* Ca3Co2Si7 (calcium cobalt silicide) (Pnma): ML-r2SCAN plasma frequency 2.86 eV
* Mg2TaAl5 (I4/mmm): ML-r2SCAN plasma frequency 4.65 eV
* intermetallic Ti5InGa5Cu2 (P2_1/m): ML-r2SCAN plasma frequency 2.22 eV
* Bi7Sb8ScTe16 (I4/mmm): ML-r2SCAN plasma frequency 3.78 eV
* CoIr6Pd (P4/mmm): ML-r2SCAN plasma frequency 5.31 eV
* AsGe2Hf6 (P-62m): ML-r2SCAN plasma frequency 2.60 eV
* BaMg7Ni4Sn4Th (F-43m): ML-r2SCAN plasma frequency 2.43 eV
* intermetallic SmNiZn (P-62m): ML-r2SCAN plasma frequency 3.65 eV